ML estimates (not first-principles results).

[ML-r²SCAN+rVV10] tetragonal BaSb2Sn(100) surface in I4/mcm: vacuum work function = 4.16 eV